Estimates for ideal, clean interfaces

When a film of Re(0001) (P6₃/mmc) on YNi₂(100) (Fd3̄m) is calculated with surrogate r²SCAN+rVV10, the work per unit area to separate the interface into two free surfaces is 3.88 J m-2.

When Fm-3m Ni(111) on Fm-3m SrTe(100) is calculated with surrogate r²SCAN+rVV10 (remark: this method failed a lab check: work of separation), the work per unit area to separate the interface into two free surfaces is 1.3 J m-2.

When a film of SrWO₄(001) (I4₁/a) on K₂MgH₄(001) (I4/mmm) is calculated with surrogate r²SCAN+rVV10, the work per unit area to separate the interface into two free surfaces is 0.47 J m-2.

When a film of Cu₂SnTe₃(121) (Imm2) on Cu₂GeTe₃(121) (Imm2) is calculated with surrogate r²SCAN+rVV10, the work per unit area to separate the interface into two free surfaces is 1.08 J m-2.

We ran surrogate r²SCAN+rVV10 on Sn(100) deposited on tetragonal zirconia-structured HfO₂(001) (remark: this method failed a lab check: a work of adhesion's change between two substrates) and found that its reversible work per unit area to separate the interface into two free surfaces is 0.46 J m-2.

We ran surrogate r²SCAN+rVV10 on a film of CaF₂(111) (Fm3̄m) on AgTcO₄(101) (I4₁/a) and found that its work per unit area to separate the interface into two free surfaces is 0.51 J m-2.

We ran surrogate r²SCAN+rVV10 on a film of SiSe₂(110) (Ibam) on MgGeAs₂(100) (I4̄2d) and found that its work per unit area to separate the interface into two free surfaces is 0.24 J m-2.

When a film of ScB₂(0001) (P6/mmm) on SrSb₂O₆(112̄0) (P3̄1m) is calculated with surrogate r²SCAN+rVV10 (remark: this method failed a lab check: work of separation), the work per unit area to separate the interface into two free surfaces is 4.98 J m-2.

We ran surrogate r²SCAN+rVV10 on a film of ZrSi₂(010) (Cmcm) on Sc₃InN(110) (Pm3̄m) and found that its work per unit area to separate the interface into two free surfaces is 2.73 J m-2.

We ran surrogate r²SCAN+rVV10 on a film of MoB₂(101̄1) (R3̄m) on Bi₂Se₃(0001) (R3̄m) (remark: this method failed a lab check: work of separation) and found that its work per unit area to separate the interface into two free surfaces is 1.75 J m-2.

We ran surrogate r²SCAN+rVV10 on a film of Ca(110) (Fm3̄m) on V(100) (Im3̄m) and found that its work per unit area to separate the interface into two free surfaces is 1.67 J m-2.

We ran surrogate r²SCAN+rVV10 on a film of Al(111) (Fm3̄m) on FePt(100) (P4/mmm) and found that its work per unit area to separate the interface into two free surfaces is 4.65 J m-2.

We ran surrogate r²SCAN+rVV10 on a film of Sc₅Ge₃(0001) (P6₃/mcm) on Ag(111) (Fm3̄m) and found that its work per unit area to separate the interface into two free surfaces is 2.1 J m-2.

When a film of LaAlO₃(101̄4) (R3̄c) on TaRuSb(110) (F4̄3m) is calculated with surrogate r²SCAN+rVV10, the work per unit area to separate the interface into two free surfaces is 1.43 J m-2.

When a film of B₆O(101̄1) (R3̄m) on Cu₂ZnGeSe₄(101) (I4̄2m) is calculated with surrogate r²SCAN+rVV10, the work per unit area to separate the interface into two free surfaces is 2.05 J m-2.

We ran surrogate r²SCAN+rVV10 on a film of Hf₅Ge₃(101̄0) (P6₃/mcm) on Ir₂Si(001) (Pnma) and found that its work per unit area to separate the interface into two free surfaces is 4.84 J m-2.

We ran surrogate r²SCAN+rVV10 on a film of Y₂C(101̄4) (R3̄m) on SrAg₅(101̄0) (P6/mmm) and found that its work per unit area to separate the interface into two free surfaces is 1.91 J m-2.

We ran surrogate r²SCAN+rVV10 on a film of ThN(100) (Fm3̄m) on Fe₄N(110) (Pm3̄m) and found that its work per unit area to separate the interface into two free surfaces is 3.24 J m-2.

We ran surrogate r²SCAN+rVV10 on a film of Co(100) (Fm3̄m) on MnPt(101) (P4/mmm) and found that its work per unit area to separate the interface into two free surfaces is 4.07 J m-2.

We ran surrogate r²SCAN+rVV10 on a film of LaZn(110) (Pm3̄m) on YbHg(100) (Pm3̄m) and found that its work per unit area to separate the interface into two free surfaces is 2.02 J m-2.

We ran surrogate r²SCAN+rVV10 on Pm-3m YbHg(110) on Pm-3m PbTiO3(100) (remark: this method failed a lab check: work of separation) and found that its work per unit area to separate the interface into two free surfaces is 1.97 J m-2.

When a film of CdZnTe₂(100) (P4̄m2) [zincblende (110)] on Li₂AgSb(100) (F4̄3m) is calculated with surrogate r²SCAN+rVV10, the work per unit area to separate the interface into two free surfaces is 0.7 J m-2.

When K(110) deposited on YPO₄(100) is calculated with surrogate r²SCAN+rVV10 (remark: this method failed a lab check: a work of adhesion's change between two substrates), the reversible work per unit area to separate the interface into two free surfaces is 0.6 J m-2.

When a film of ScPd₃(110) (Pm3̄m) on CuCl(110) (F4̄3m) is calculated with surrogate r²SCAN+rVV10 (remark: this method failed a lab check: work of separation), the work per unit area to separate the interface into two free surfaces is 1.91 J m-2.

We ran surrogate r²SCAN+rVV10 on a film of TaSi₂(0001) (P6₄22) on MoO₂(101) (P4₂/mnm) and found that its work per unit area to separate the interface into two free surfaces is 2.9 J m-2.

We ran surrogate r²SCAN+rVV10 on a film of NbN(100) (Fm3̄m) on PtSe₂(0001) (P3̄m1) and found that its work per unit area to separate the interface into two free surfaces is 1.27 J m-2.

When a film of CaAg(010) (Cmcm) on Ta₃Al₂C(100) (P4₁32) is calculated with surrogate r²SCAN+rVV10, the work per unit area to separate the interface into two free surfaces is 2.26 J m-2.

When a film of Au(100) (Fm3̄m) on Zr₂Si(001) (I4/mcm) is calculated with surrogate r²SCAN+rVV10, the work per unit area to separate the interface into two free surfaces is 4.21 J m-2.

We ran surrogate r²SCAN+rVV10 on a film of NbN(101̄1) (P6̄m2) on Cu₃NbSe₄(110) (P4̄3m) (remark: this method failed a lab check: work of separation) and found that its work per unit area to separate the interface into two free surfaces is 1.71 J m-2.

When Fd-3m Ti2C(110) on Pm-3m BaSnO3(110) is calculated with surrogate r²SCAN+rVV10 (remark: this method failed a lab check: work of separation), the work per unit area to separate the interface into two free surfaces is 4.31 J m-2.

We ran surrogate r²SCAN+rVV10 on a film of Ti₅Al₂C₃(0001) (R3̄m) on ScGe(111) (Cmcm) and found that its work per unit area to separate the interface into two free surfaces is 3.23 J m-2.

We ran surrogate r²SCAN+rVV10 on a film of MoSi₂(101) (I4/mmm) on SiSe₂(010) (Ibam) (remark: this method failed a lab check: work of separation) and found that its work per unit area to separate the interface into two free surfaces is 0.37 J m-2.